These calculated values have been blurred a little, so none is exact

formula	symmetry	system	functional	result
3C-silicon carbide	-	Be at the Si position	approximate hybrid DFT (HSE06)	charge-state transition level (0/-) referenced to the VBM 0.74 eV
monoclinic HfO2	P21/c	Sn on Hf's site next to W on Hf's site	approximate hybrid DFT (HSE06)	charge-state transition level (2+/+) referenced to the VBM 2.4 eV